Calculated results with some random noise added

compound & space group & system & theory & remark & result \\
\hline
β-Ga2O3 & - & one In atom in place of a host Ga atom in the first coordination shell of a single C atom replacing O & approximate HSE06 & the host may rearrange around C_O–In_Ga(+2); the host may rearrange around C_O(+2) & charge-conserving binding energy for C_O(+2) + In_Ga(0) → C_O–In_Ga(+2) 0.29 eV \\
α-quartz SiO2 & P3221 & tin replacing a silicon atom beside gallium substituting for silicon & approximate HSE06 & - & transition level above valence band (0/-1) 1.56 eV \\